| Crystal | Symmetry | Case | Functional | Remark | Result |
|---|---|---|---|---|---|
| LiHgGaTe₃ | C222₁ | temperature: 300 | ML-r2SCAN+rVV10 | - | directionally averaged lattice thermal conductivity κ$_{l}$ at room temperature for a monoisotopic composition (Peierls–Boltzmann equation, r2SCAN) 1.0 W/m·K |
| radium bismuth indium sulfide (Ra$_{2}$BiInS$_{5}$) | I$\bar{4}$ | missing Bi atom, Δμ at the growth limit of lowest defect ΔH$_{f}$ | ML-r2SCAN+rVV10 with HSE06 band edges | further charges may be stable | defect formation energy at mid-gap 1.1 eV |
| LiMg2InS4 | I-42m | Li vacancy, in the growth that favours it most | ML-r2SCAN with HSE06 band edges | further charges may be stable | defect formation energy at mid-gap 0.9 eV |
| SnAc$_{2}$Ge$_{2}$TeN$_{4}$ | C2/c | - | ML-r2SCAN | - | effective mass of electrons 0.4 m0 |
| amorphous BeO on InP | - | - | ML-r2SCAN with hybrid band edges | a learned potential made the glass; this method failed a lab check | conduction band offset (CBO, BeO minus InP) 4.1 eV |
| Tb$_{3}$O$_{4}$F | R$\bar{3}$m | temperature: 300 | ML-r2SCAN | - | directionally averaged lattice thermal conductivity κ$_{l}$ at room temperature for a monoisotopic composition (Peierls–Boltzmann equation, r2SCAN) 3.2 W/m·K |
| Ag(001) on top of rutile-structured MgF$_{2}$(110) | - | - | ML-r2SCAN+rVV10 with HSE06 band edges | - | E$_{c}$ − E$_{F}$ at the interface 2.6 eV |
| Y$_{8}$Ho$_{8}$Si$_{2}$Ir$_{7}$Pt$_{7}$ | Cmcm | - | ML-r2SCAN | - | intrinsic resistivity at 300 K 85 μΩ·cm |
| AlAs0.4375Sb0.5625/In0.0625Ga0.9375As on GaAs(001) | - | - | ML-HSE06 with spin–orbit coupling | this method failed a lab check | E$_{v}$(AlAs$_{0.4375}$Sb$_{0.5625}$) - E$_{v}$(In$_{0.0625}$Ga$_{0.9375}$As) 0.3 eV |
| amorphous Ge24In12Te64 | - | - | ML-r2SCAN+rVV10 | a learned potential made the glass | modulus of elasticity in tension 24 GPa |
| GaGeAsSe(0001) surface | P6$_{3}$mc | - | ML-r2SCAN | - | surface energy γ 0.0 J/m² |
| Ca-Ag-In compound Ca$_{4}$AgIn | P2$_{1}$/m | - | ML-r2SCAN | without LO-TO splitting | highest phonon wavenumber at q = 0 (without LO–TO splitting) 194 cm^-1 |
| barium holmium zinc oxide (BaHo$_{2}$ZnO$_{5}$) | Pnma | (001) facet | ML-r2SCAN | 4f levels left out | IP 4.4 eV |
| Mn3TiO8 | P63mc | - | ML-HSE06 | - | predicted bandgap energy 3.2 eV |
| Co$_{4}$FeTa$_{5}$GeSb$_{5}$ | P$\bar{1}$ | - | ML-r2SCAN+rVV10 | - | effective mass of holes 2.8 m0 |
| Mg-In-Ni-Au compound Mg$_{4}$InNiAu$_{3}$ | P$\bar{6}$2m | - | ML-r2SCAN | - | ΔH$_{f}$ -0.4 eV per atom |
| silver manganese selenide (Ag$_{14}$Mn$_{2}$Se$_{9}$) | P$\bar{1}$ | - | ML-r2SCAN+rVV10 | - | effective mass of electrons 0.14 m0 |
| Ni$_{20}$FeGa$_{4}$Zn$_{7}$B$_{8}$ | Cm | - | ML-r2SCAN | - | ΔH$_{f}$ -0.3 eV per atom |
| 3C-SiC(001)/NiGe interface | - | - | ML-r2SCAN with HSE06 band edges | this method failed a lab check | E$_{c}$ − E$_{F}$ at the interface 0.6 eV |
| a-Si$_{17.5}$Sc$_{10.9}$Al$_{7.4}$Ti$_{3.1}$O$_{45.8}$N$_{15.3}$ | - | - | an ML model of a learned potential | - | ρ$_{mass}$ 3.0 g/cc |
| amorphous Te51Sn38Hf11 oxide | - | - | ML-r2SCAN | a learned potential made the glass | static dielectric constant 16 |
| W$_{2}$Ni$_{3}$MgCO$_{12}$ | R3c | - | ML-r2SCAN | without LO-TO splitting | highest phonon wavenumber at q = 0 (without LO–TO splitting) 1373 cm^-1 |
| MoSSe monolayer (S side down) in contact with RuAl(110) | - | - | ML-r2SCAN+rVV10 with HSE06 band edges | this method failed a lab check | E$_{c}$ − E$_{F}$ at the interface 0.7 eV |
| Mg-Al-In-Sn compound Mg$_{3}$AlIn$_{2}$Sn$_{2}$ | P$\bar{1}$ | (010) facet | ML-r2SCAN | - | workfunction 3.9 eV |